Estimated by a model fitted to DFT

monoclinic HfO2, Sn substituting for Hf immediately neighbouring Mo on the Hf sublattice by ML-estimated HSE06 → association energy for Mo_Hf(+2) + Sn_Hf(0) → Mo_Hf–Sn_Hf(+2) 0.14 eV
WC-type TaN, Ge_N–V_N pair by ML-r2SCAN → migration barrier 5.15 eV
rock-salt MgO, Zr substituting for Mg paired with a vacancy on the Mg site by ML-estimated HSE06 → fixed-charge binding energy (q = +2) 0.66 eV
Hf0.5Zr0.5O2 in hafnia's polar orthorhombic form, with Hf and Zr in alternate (001) planes, nearest-neighbor pair of sodium on the hafnium site and a Ge_Hf substitution by estimated HSE06 → binding energy (positive if they attract) (Ge_Hf(-2) + Na_Hf(-3) → Ge_Hf–Na_Hf(-5)) -0.57 eV
rutile TiO2, F occupying one O site with the P-on-O substitution as its nearest neighbour by ML-HSE06 → defect-pair binding energy for F_O(+1) + P_O(+5) → F_O–P_O(+6) 0.06 eV
bixbyite Y2O3, Be at an Y site next to a vacancy on the O site by surrogate HSE06 (remark: shallow levels aren't counted) → location of ε(+2/+1) above the valence band edge 0.8 eV
tetragonal SrTiO3 (space group I4/mcm), C on O's site next to F on O's site by ML-HSE06 (remark: shallow levels aren't counted) → position of the +1/-1 level above the VBM 2.67 eV
wurtzite AlN (space group P63mc), Zr substituting for Al next to an extra, interstitial Mn atom by ML-estimated HSE06 (remark: shallow levels aren't counted) → +2/+1 level relative to the VBM 2.49 eV
monoclinic ZrO2, Al on Zr's site next to As on O's site by ML-estimated HSE06 (remark: shallow levels aren't counted) → 0/-2 ionization level above the VBM 2.93 eV
zinc-blende GaAs, interstitial Ni atom with the Ga monovacancy as its nearest neighbour by surrogate HSE06 → neutral binding energy 1.57 eV
h-BN (space group P63/mmc), complex of Sn on the B sublattice and the S_N substitutional defect at nearest-neighbour separation by ML-HSE06 → complex binding energy with E_F at the conduction band's bottom 1.53 eV
bulk 2H-MoS2, Mo on S's site next to Zr on Mo's site by ML-estimated HSE06 → binding energy at E_F = the conduction band's bottom 0.12 eV